Within ML-r2SCAN meta-GGA, tetragonal YGeTe in P4/nmm is found to have a predicted band gap of 0.0 eV.
Within ML-r2SCAN+U, monoclinic NaTi4O10 in P2/m is found to have a predicted band gap of 0.4 eV.
Within ML-r2SCAN meta-GGA, Ca3Ag2Al in P-3m1 is found to have a predicted band gap of 0.0 eV.
Within ML-r2SCAN meta-GGA, tetragonal TiAg4Ga5 in P4/mmm is found to have a predicted band gap of 0.0 eV.
Within ML-r2SCAN meta-GGA, hexagonal Ta4Te2WS6 in P63/mmc is found to have a predicted band gap of 0.0 eV.
Within ML-r2SCAN+rVV10, triclinic Cs2Li2SiS4 in P-1 is found to have a predicted band gap of 3.8 eV.
Within ML-r2SCAN+rVV10, triclinic Cu3AgBiSe3Br in P-1 is found to have a predicted band gap of 0.6 eV.
TaNbSnC in P-3m1 was studied in ML-r2SCAN meta-GGA, where its predicted band gap equals 0.0 eV.
Within ML-r2SCAN+rVV10, tetragonal ordered Sr0.8Ca0.2I2 in I4/m is found to have a predicted band gap of 4.1 eV.
cubic MgTiFe2 in Fm-3m was studied in ML-r2SCAN meta-GGA, where its predicted band gap equals 0.0 eV.
orthorhombic LiVO3 in Pnna was studied in ML-r2SCAN+rVV10, where its predicted band gap equals 3.2 eV.
InSb3Te6 in R-3m was studied in ML-r2SCAN+rVV10, where its predicted band gap equals 0.0 eV.